Approximate values from a learned model:

* orthorhombic Ba2Cu5Pd3 (space group Ibam, No. 72): ML-r²SCAN ρλ figure of merit along the worst transport axis 34.3 ×10⁻¹⁶ Ω m²